Source of all values: a machine-learned model estimating the named method's output, not calculations or measurements. Some random noise has been added.

The estimated HSE06 result for the neutral complex binding energy of Ge (Fd-3m) containing Pt substituting for Ge and an extra Ti atom between lattice sites as nearest neighbours is 2.2 eV.
Here the binding energy (cost of moving the two defects far apart, all species neutral) for an extra Nb atom on the monolayer paired with the P-on-Mo substitution at nearest-neighbour distance in monolayer MoTe2 is given by estimated HSE06 as 3.48 eV.
The binding energy (cost of moving the two defects far apart, all species neutral) that estimated HSE06 assigns to Cd at a site normally held by Hf paired with a vacancy on the Hf sublattice at nearest-neighbour distance in monoclinic HfO2 is 0.0 eV.
Our estimated HSE06 estimate of the binding energy (cost of moving the two defects far apart, all species neutral) for Pd at an interstitial site directly beside Mo at a site normally held by Hf in polar orthorhombic HfO2 is 4.81 eV.
